These calculated values have been blurred a little, so none is exact

compound, space group, case, theory, remark, result
zinc-blende InP, -, Vac(P)–Cd(In) pair, approximate DFT-HSE06, -, "binding energy of the complex (n-type limit, E_F = E_c, energy cost of separating the pair) 0.43 eV"
tetragonal SrTiO3, I4/mcm, F on O's site next to interstitial H, approximate DFT-HSE06, "sensitive to the host's soft mode; the perfect host can distort, which the reference lacks", "binding energy of the complex ((F(O)-Hᵢ)²⁺ from F(O)⁺ + Hᵢ⁺, energy cost of separating the pair) -0.33 eV"
hafnium zirconium oxide (HfZrO₄), Pc, "Si(Hf)–C(O) pair, chemically ordered alloy", approximate DFT-HSE06, -, "binding energy of the complex ((C(O)-Si(Hf))⁺ from C(O)⁺ + Si(Hf)⁰, energy cost of separating the pair) 2.71 eV"
wurtzite AlN, P6₃mc, Vac(N)–Ge(Al) pair, approximate DFT-HSE06, -, "binding energy of the complex (p-type limit, E_F = E_v, energy cost of separating the pair) -1.85 eV"
wurtzite GaN, P63mc, Li on Ga's site next to S on N's site, approximate DFT-HSE06, -, "binding energy of the complex ((Li(Ga)-S(N))⁺ from Li(Ga)⁰ + S(N)⁺, energy cost of separating the pair) 0.64 eV"
sinoite (Si₂N₂O), -, Hᵢ–B(Si) pair, approximate DFT-HSE06, -, "binding energy of the complex (neutral pair from neutral constituents, energy cost of separating the pair) 5.22 eV"
h-BN, P63/mmc, Mg on B's site next to N on B's site, approximate DFT-HSE06, -, "binding energy of the complex ((Mg(B)-N(B))²⁺ from Mg(B)⁺ + N(B)⁺, energy cost of separating the pair) 1.49 eV"
alpha-Al₂O₃, -, Hf(Al)–F(O) pair, approximate DFT-HSE06, some electrons of F_O–Hf_Al(-3) may be the host's own; some electrons of Hf_Al(-2) may be the host's own, "binding energy of the complex ((F(O)-Hf(Al))³⁻ from F(O)⁻ + Hf(Al)²⁻, energy cost of separating the pair) 3.17 eV"
quartz (SiO₂), P3₂21, Hᵢ–N(O) pair, approximate DFT-HSE06, N_O–H_i(-2) is lower with its parts further apart, "binding energy of the complex ((N(O)-Hᵢ)²⁻ from N(O)⁻ + Hᵢ⁻, energy cost of separating the pair) -0.93 eV"
indium gallium zinc oxide (InGaZnO₄), P2/m, "N(O)–Al(Zn) pair, chemically ordered alloy", approximate DFT-HSE06, -, "binding energy of the complex (neutral pair from neutral constituents, energy cost of separating the pair) 1.87 eV"
zinc-blende SiGe, -, "P(Si)–P(Ge) pair, chemically ordered alloy", approximate DFT-HSE06, P_Ge–P_Si can rearrange into a lower defect; P_Si(+1) can rearrange into a lower defect, "binding energy of the complex ((P(Ge)-P(Si))⁰ from P(Ge)⁺ + P(Si)⁺ + 2 e⁻, energy cost of separating the pair) 0.62 eV"
Si-I, -, Cᵢ–Pt(Si) pair, approximate DFT-HSE06, Pt_Si–C_i can rearrange into a lower defect, "binding energy of the complex ((Pt(Si)-Cᵢ)⁺ from Pt(Si)⁺ + Cᵢ⁰, energy cost of separating the pair) 1.27 eV"